rhombohedral Cs<sub>2</sub>Ti<sub>4</sub>Pt<sub>9</sub>O<sub>19</sub> (R-3m)
functional: ML-r2SCAN+U
density: 8.78 g/cm³

monoclinic Sr<sub>2</sub>LaRePd<sub>6</sub> (C2/m)
functional: ML-r2SCAN meta-GGA
magnetisation: 0.017 T

NaTlTiCl6 (P312)
functional: ML-r2SCAN meta-GGA
r2SCAN gap without the coupling: 1.63 eV

NaCs2CdI5 (I4/mcm)
functional: ML-r2SCAN+rVV10
hole mass (in the ab plane): 1.76 m_e

monoclinic Y<sub>4</sub>NiBi (C2/c)
functional: ML-r2SCAN meta-GGA
least unscreened plasma energy over polarisations: 1.46 eV

tetragonal CeNi<sub>2</sub>Sn<sub>2</sub> (I4/mmm)
functional: ML-r2SCAN meta-GGA
reflectance (650 nm): 44.7 %

orthorhombic BaSr<sub>3</sub>Ca<sub>2</sub>Zn<sub>3</sub>P<sub>6</sub> (Cmc2<sub>1</sub>)
functional: ML-r2SCAN+rVV10
hydrostatic bulk modulus: 52 GPa

Sc2MgCu2 (P4/mbm)
functional: ML-r2SCAN meta-GGA
absorption of a small sphere in water (400 to 700 nm): 25.2 μm²/μm³